ML-r²SCAN predicts that orthorhombic BaSrCaIn₇Ag₂ [Cmmm, #65] has a reflectivity at the dip of 59.0 %.
ML-r²SCAN gives hexagonal FeTi₃₆Te₃₅ [P6̄m2, #187] a reflectivity at the dip of 37.2 %.
ML-r²SCAN predicts that hexagonal Hf₄GeN₂Bi [P6̄m2, #187] has a reflectivity at the dip of 50.0 %.
ML-r²SCAN gives cubic PtZnSi [F4̄3m, #216] a reflectivity at the dip of 26.7 %.
ML-r²SCAN predicts that trigonal Ba₃Mn₉Pt₄N [P31m, #157] has a reflectivity at the dip of 38.2 %.
ML-r²SCAN predicts that TiNbGaZn [P4mm] has a reflectivity at the dip of 47.2 %.
ML-r2SCAN+rVV10 gives monoclinic Y₄PtTe₂Se [P2/m, #10] a reflectivity at the dip of 21.6 %.
ML-r²SCAN predicts that CaAu6Si2 [P4/mmm] has a reflectivity at the dip of 53.6 %.
ML-r²SCAN gives Sr4Ag12Si [I4mm] a reflectivity at the dip of 62.9 %.
ML-r²SCAN predicts that tetragonal YIr₄Sn₂ [P4₂/mnm, #136] has a reflectivity at the dip of 51.2 %.
ML-r²SCAN predicts that rhombohedral Mg₉Zn₃In₃Cu₄Si₂ [R3m, #160] has a reflectivity at the dip of 58.4 %.
ML-r2SCAN+rVV10 predicts that monoclinic U₂PSnN [P2₁/m, #11] has a reflectivity at the dip of 41.6 %.
ML-r²SCAN gives orthorhombic Y₂MgNi₂ [Immm, #71] a reflectivity at the dip of 51.6 %.
ML-r²SCAN predicts that monoclinic ZrNbCu [Cm, #8] has a reflectivity at the dip of 55.2 %.
ML-r²SCAN gives hexagonal Mo₄Al₃C₆ [P6₃/mmc, #194] a reflectivity at the dip of 38.1 %.
ML-r²SCAN gives tetragonal ordered TiTbCoGa₀.₅Al₀.₅ [P4̄m2, #115] a reflectivity at the dip of 47.8 %.
ML-r²SCAN gives hexagonal W₂Cd₆Ge₃ [P6̄2m, #189] a reflectivity at the dip of 49.9 %.
ML-r²SCAN gives rhombohedral CaSc₃Au₄ [R3̄m, #166] a reflectivity at the dip of 30.1 %.
ML-r²SCAN predicts that cubic IrH [Fm3̄m, #225] has a reflectivity at the dip of 56.3 %.
ML-r²SCAN predicts that cubic WAlIrCu [F4̄3m, #216] has a reflectivity at the dip of 46.3 %.
ML-r²SCAN predicts that NbNi3Zn2 [P4/mmm] has a reflectivity at the dip of 44.0 %.
ML-r²SCAN gives cubic Mn₂NbCu₂Rh₁₀Au₂ [F4̄3m, #216] a reflectivity at the dip of 60.9 %.
ML-r²SCAN predicts that monoclinic CaGa₅Si₃ [C2/m, #12] has a reflectivity at the dip of 57.2 %.
ML-r²SCAN predicts that orthorhombic Ta₄SbS [Pmma, #51] has a reflectivity at the dip of 46.0 %.
ML-r²SCAN gives tetragonal SrBi₂ZnGa [P4/mmm, #123] a reflectivity at the dip of 55.7 %.
ML-r2SCAN+rVV10 gives hexagonal FrNbTe₃ [P6₃mc, #186] a reflectivity at the dip of 24.3 %.
ML-r²SCAN predicts that tetragonal Ti₄Hg₂Zn₃ [I4/mmm, #139] has a reflectivity at the dip of 48.0 %.
ML-r2SCAN+rVV10 gives monoclinic CaPd₂Bi₂ [P2₁/m, #11] a reflectivity at the dip of 38.0 %.
ML-r²SCAN gives orthorhombic MoAlSi [Cmcm, #63] a reflectivity at the dip of 37.6 %.
ML-r²SCAN gives tetragonal NdRuGe [P4/nmm, #129] a reflectivity at the dip of 40.7 %.
ML-r²SCAN predicts that tetragonal LaCuGa₆ [P4/mmm, #123] has a reflectivity at the dip of 58.2 %.
ML-r2SCAN+rVV10 gives trigonal La₁₈Al₆Ge₆As₆S₁₁O [P3, #143] a reflectivity at the dip of 30.1 %.